Estimates, from a fitted model

ML-estimated band gap [eV]:
MgO₇Se₂: 4.9
C2/m NdNbCu2O6: 2.1
ZnO₀.₆₈S₀.₃₂ (#186): 2.9
Al₃Gd₃S₁₂Sc₂: 2.3
ZnW₀.₈₂Mo₀.₁₈O₄: 3.4
P₀.₈V₀.₂O₂: 3.2
BaO₁₁P₂V₂ (#166): 2.5
MoSe₀.₆O₁.₄: 1.4
SiS₁.₇O₀.₃: 4.2
Co₀.₀₈Zn₀.₉₂Fe₂O₄: 1.9
Na2BH4Cl0.96I0.04O4: 6.2
SrGa₂Si₀.₇₁Ge₀.₂₉S₆: 3.5
MgI₁.₈O₀.₂: 4.5
Ba2SmFeO5: 2.4
NaO₆P₂Yb: 2.9
K2AuSbS4: 2.0
As₂RbS₆Sm: 2.2
Zn0.26Cd0.74S: 2.6
BaO₁₁P₂Ta₂: 4.0
BaGeNa₂O₂Se₂: 3.3
La₁.₃₆Fe₀.₆₄S₃ (#12): 1.1
CsNdTe₁.₉Se₀.₁: 2.2
BrLuO₃Te: 4.0
K₂Hg₃Ge₀.₀₄Sn₁.₉₆S₈: 2.5